Estimates, from a fitted model

Columns: ML-estimated direct gap [eV]; ML-estimated heat conductivity [W/(m K)]; ML-estimated melting point [kelvin]; ML-estimated band gap [eV]; ML-estimated modulus of rigidity [gigapascals]
AgCeSn2Se6 | 1.18 0.56 1098 1.2 18.9